Machine-learning estimates, not calculations

α-Al2O3 in R-3c, complex of a single S atom replacing O and the La_Al substitutional defect at nearest-neighbour separation by surrogate HSE06 (remark: shallow levels aren't counted) -> transition level for +4/+2 relative to the VBM 0.86 eV